Machine-learning estimates, not calculations

film of fcc Pt(110) on cubic TbNiSb(110) / ML-predicted r²SCAN+rVV10 (remark: this method failed a lab check: work of separation) / work of separation 3.74 J/m²
film of hexagonal PdTe(10-10) on B27-TiB(101) / ML-predicted r²SCAN+rVV10 / work of separation 3.22 J/m²
film of bcc Ta(100) on fcc Rh(111) / ML-predicted r²SCAN+rVV10 / work of separation 5.67 J/m²
P63/mmc Be(0001) on Pnma FeB(110) / ML-predicted r²SCAN+rVV10 / work of separation 3.63 J/m²
P63/mmc Ru(10-10) on P4/nmm CaHBr(001) / ML-predicted r²SCAN+rVV10 (remark: this method failed a lab check: work of separation) / work of separation 0.46 J/m²
film of orthorhombic InS(100) on tetragonal Cu2CdSnS4(001) / ML-predicted r²SCAN+rVV10 / work of separation 0.28 J/m²
film of cubic LaB6(111) on cubic YPd3(111) / ML-predicted r²SCAN+rVV10 / work of separation 3.26 J/m²
film of cubic NdSe(100) on fcc Th(100) / ML-predicted r²SCAN+rVV10 / work of separation 1.34 J/m²
I4/mcm Ta5Si3(110) on I4/mmm NbGa3(101) / ML-predicted r²SCAN+rVV10 / work of separation 4.41 J/m²
film of tetragonal Zr3Si(100) on B2 TiTc(110) / ML-predicted r²SCAN+rVV10 / work of separation 3.81 J/m²
film of cubic RuSi(110) on cubic NaBr(110) / ML-predicted r²SCAN+rVV10 / work of separation 0.51 J/m²
film of cubic Rb2PtCl6(100) on M'-GdTaO4(11-1) / ML-predicted r²SCAN+rVV10 / work of separation 0.3 J/m²
R-3m SrNiF6(11-20) on Cccm SrGa2Te4(110) / ML-predicted r²SCAN+rVV10 / work of separation 1.07 J/m²
Pm-3m ZrRu(111) on Pmc21 AlInN2(100) [wurtzite (11-20)] / ML-predicted r²SCAN+rVV10 (remark: this method failed a lab check: work of separation) / work of separation 3.47 J/m²
Pm-3m Pd3Sn(111) on Pm-3m FeNi3(111) / ML-predicted r²SCAN+rVV10 / work of separation 3.39 J/m²
film of orthorhombic InS(100) on cubic InSb(110) / ML-predicted r²SCAN+rVV10 / work of separation 0.25 J/m²